Estimates for ideal, clean interfaces

Task: estimate the estimated r²SCAN+rVV10 result for a SrTl(110)/cubic La₂O₃(110) junction (remark: this method failed a lab check: work of separation).
Answer: work of interfacial separation 1.18 J/m^2

Q: What does estimated r²SCAN+rVV10 give for Pm-3n Mo3Ge(111) on C2/m TiO(20-1)?
A: The work of interfacial separation is 3.01 J/m^2.

Q: What does estimated r²SCAN+rVV10 give for R-3 ZnSnF6(11-20) on P42/mnm TiO2(100)?
A: The work of interfacial separation is 1.07 J/m^2.

Task: estimate the estimated r²SCAN+rVV10 result for Fm-3m ErAs(100) on P63/mmc Tc(10-10).
Answer: work of interfacial separation 2.69 J/m^2